Q: What does ML-DFT-r2SCAN give for the (121) surface of AcInO3 [Pnma]?
A: The γ_surf is 1.18 J/m².

Task: estimate the ML-DFT-HSE06 result for a (111)-oriented surface of SnGeF₆ [Fm3̄m] (from the bulk band edges).
Answer: ionization energy 7.73 eV